# Learned estimates of DFT results for known or invented materials (not simulated directly)

## Sc2YP3 (P-3m1, no. 164)
ML-r2SCAN+rVV10 results
shear modulus: 69 GPa

## BaTiHO2 (Cm, no. 8)
ML-DFT (r2SCAN) results
shear modulus: 58 GPa

## Er4AlCu2Pd8Au (Pm)
ML-DFT (r2SCAN) results
shear modulus: 44.0 GPa

## FrNdHgPoTe2 (I4/m, no. 87)
ML-r2SCAN+rVV10 results
shear modulus: 12.6 GPa

## Cu2CrTa3 (Cmmm, no. 65)
ML-DFT (r2SCAN) results
shear modulus: 61 GPa

## BaAuPb (P6_3/mmc, no. 194)
ML-r2SCAN+rVV10 results
shear modulus: 17.8 GPa

## Ca4BiS2 (Cmcm, no. 63)
ML-r2SCAN+rVV10 results
shear modulus: 28.2 GPa

## ScCr2Zn3 (P2, no. 3)
ML-DFT (r2SCAN) results
shear modulus: 55 GPa

## Li2PrAl3Cu2Si8 (P4/mmm, no. 123)
ML-DFT (r2SCAN) results
shear modulus: 53 GPa

## Nd6Dy4Sb5O10 (C222, no. 21)
ML-r2SCAN+rVV10 results
shear modulus: 41.2 GPa

## Hf3Si2PdAl3 (P-62m, no. 189)
ML-DFT (r2SCAN) results
shear modulus: 69 GPa

## Cd2PbF6 (P2_1/c, no. 14)
ML-DFT (r2SCAN) results
shear modulus: 17.5 GPa

## LaSn2SbAs3PtRh5 (P2/m, no. 10)
ML-DFT (r2SCAN) results
shear modulus: 56 GPa

## CrIrO4 (I4_1md, no. 109)
ML-DFT (r2SCAN) results
shear modulus: 110 GPa

## TiCrB2 (Pmc21)
ML-DFT (r2SCAN) results
shear modulus: 233 GPa

## Co3In3P4 (P2_1/m, no. 11)
ML-r2SCAN+rVV10 results
shear modulus: 53 GPa